Formula & Symmetry & System & Method & Remark & Result \\
\hline
amorphous Ge21Sb7Si14Sn58 & - & - & ML-r2SCAN+rVV10 & a learned potential made the glass & formation energy per atom 0.20 eV/atom \\
orthorhombic CoMg$_2$Ti$_6$ & Immm & - & ML-r²SCAN & - & estimated bandgap energy 0.00 eV \\
orthorhombic C$_5$H$_4$Br$_2$I$_2$O & Pna2$_1$ & - & ML-r2SCAN+rVV10 & - & effective mass (holes) 3.9 mₑ \\
K solute in Ni at 600 K & - & - & ML-r²SCAN & - & Gibbs free energy of grain boundary segregation -2.01 eV \\
Ga in Ti at 900 K & - & - & ML-r²SCAN & - & Gibbs free energy of grain boundary segregation -0.26 eV \\
TaPt$_3$/BP (001) metal-semiconductor junction & - & - & ML-r2SCAN with HSE06 band edges & this method failed a lab check & n-SBH 1.27 eV \\
Fdd2 PtF4(010) on I4/mcm SrS2(112) & - & - & ML-r2SCAN+rVV10 with HSE06 band edges & - & hole barrier from PtF$_4$ into SrS$_2$ -1.94 eV \\
1T-TaS$_2$/ML PdSe$_2$ & - & - & ML-r2SCAN+rVV10 with HSE06 band edges & this method failed a lab check & n-SBH 1.43 eV \\
monoclinic ZrMo$_2$O$_8$ & C2/c & Ga-on-Zr substitution, in the growth that favours it most & ML-r2SCAN with HSE06 band edges & further charges may be stable & formation energy ΔE$_f$ with the Fermi level at the center of the bandgap 2.01 eV \\
triclinic C$_{17}$H$_{20}$O$_3$ & P$\bar{1}$ & O self-interstitial & ML-r2SCAN with HSE06 band edges & further charges may be stable & (1+/0) defect level above the top of the valence band 0.42 eV \\
CuB3O6 & C2/m & - & ML-r²SCAN & - & formation energy -1.99 eV/atom \\
monoclinic Ac$_4$Si$_2$SbO$_8$Cl & P2$_1$/m & - & ML-HSE06 & - & estimated bandgap energy 2.87 eV \\
Y5MnAgAs2Se12 & P41212 & - & ML-r2SCAN+rVV10 & - & effective mass (holes) 1.66 mₑ \\
NbMo2B4 & Immm & (001) surface & ML-r²SCAN & - & WF 4.29 eV \\
CaZrMo(PO4)3 & R3c & (10-14) surface & ML-r2SCAN+U & - & surface energy 0.96 J m-2 \\
monolayer PtTe2 on NbC(100) & - & - & ML-r2SCAN+rVV10 with HSE06 band edges & this method failed a lab check & n-SBH 0.50 eV \\